Surrogate-model predictions

With surrogate r2SCAN+rVV10, we obtain for an Ir(100) (Fm-3m)/Ni$_{2}$Ge(001) (Pnma) junction a work of separation W$_{sep}$ of 4.56 J/m2.